Machine-learning estimates (not calculations)

Q: What does ML-r²SCAN give for the (10-17) surface of Cu3Al (R-3m)?
A: The E$_{ads}$(F) from r2SCAN is -1.2 eV.

Task: estimate the ML model of the study of adsorption in HSE06+D4 (starting from r²SCAN's structures) result for AlFe$_3$GeSi$_2$(211) surface (Pmma).
Answer: H adsorption energy (HSE06+D4) -0.7 eV